Estimated by a model fitted to DFT

V2B3(010)/TaN(10-10) (P-6m2); ML-predicted r²SCAN+rVV10; work of separation: 5.27 J m⁻²